All results below come from a machine-learned surrogate that estimates what the named method would give; none is a calculation or measurement. Some random noise has been added.

Applied to the Ru(0001)/lithium niobate-type LiTaO3(10-10) stack with B impurities at 1.1e15 cm⁻² between the layers (remark: not checked against measurements), ML-predicted r2SCAN gives the work of separation as 1.5 J/m².
For the sequential binding energy (energy with which the preformed neutral cluster holds one further neutral interstitial) for the ZnV cluster in germanium with the Ni_i defect attached, the ML-predicted HSE06 value is 2.7 eV.
The solute segregation energy (energy with the dopant at its preferred interface site less that with it in the semiconductor) that ML-predicted r2SCAN assigns to amorphous B0.9Hf0.1O1.55 on Si(001) with Te at a site normally held by Si at the interface (remark: an idealized interface; a learned potential made the glass) is about -0.4 eV.
We report the ML-predicted r2SCAN interfacial work of separation (both surfaces relaxed, impurity retained by the one that binds it more strongly) for the Ba(110)/MgSiN2(100) (β-NaFeO2 structure) boundary decorated with Al at an areal density of 4.2 nm^-2 (remark: not checked against measurements) as about 1.0 J/m2.
The ML-predicted HSE06 prediction for the incremental interstitial binding energy of an interstitial F atom added to a complex of one vacancy and two Be on adjoining lattice sites in germanium (remark: all defects neutral) is 3.2 eV.
For the neutral-pair binding energy for a pair of adjacent defects in C comprising an extra Au atom between lattice sites and Y substituting for C, the ML-predicted HSE06 value is about 2.21 eV.
Property: relaxed work of separation (cost per unit area of detaching the film, with the impurity on the more favourable face); system: Sn(100)/W-ended CuAl2-type W2B(001) with a sheet density of 7.6e14 N atoms per cm² between film and substrate (remark: not checked against measurements); ML-predicted r2SCAN value: 0.77 J/m².
